Estimated by a model fitted to DFT

| Formula | Space group | Case | Method | Result |
|---|---|---|---|---|
| β-Ga2O3 | C2/m | Mo_Ga substitutional defect in the first coordination shell of Te on the O sublattice | ML-estimated HSE06 | complex binding energy for total charge +2 0.22 eV |
| monoclinic HfO2 | - | Cu interstitial paired with a H atom at an interstitial site | ML-estimated HSE06 | fixed-charge binding energy for Cu_i(+2) + H_i(+1) → Cu_i–H_i(+3) -0.32 eV |